Machine-learned estimates follow: all values approximate what the named method would give, and none is a calculation or measurement. Some random noise has been added.

Here the dopant segregation energy (positive if the dopant prefers the semiconductor interior to every interface site) for a single Zn atom replacing Ge at the plane of contact between Ti2Pd and Ge(111) (remark: an idealized interface) is given by ML-estimated r2SCAN as about -1.36 eV.
Question: For one Fe atom in an interstitial position paired with one Ti atom in place of a host Si atom at nearest-neighbour distance in Si3N4 (remark: all defects neutral), what is the pairwise binding energy in ML-estimated HSE06? Answer: 0.87 eV.
When Cr at an interstitial site and the In vacancy on neighbouring sites in InGaZnO4 (P2/m) is treated with ML-estimated HSE06, the pair binding energy (neutral charge states, negative if unbound) is 8.45 eV.
The value we adopt for the ML-estimated HSE06 complex binding energy (sum of the two neutral formation energies minus that of the neutral pair) of an extra Ag atom between lattice sites and the N_Ge substitutional defect in adjacent positions in the germanium lattice is 0.91 eV.
Based on ML-estimated HSE06, the binding energy (cost of moving the two defects far apart, all species neutral) for a complex of a single C atom replacing Si and P occupying one Si site at nearest-neighbour separation in SiGe, ordered as zinc blende (the real alloy is random) is estimated at about 0.2 eV.
